Properties predicted by machine learning for possibly hypothetical materials.

When CsTb2CuS4 [#63] is calculated with ML-r²SCAN, the ρ is 5.5 g/cm³.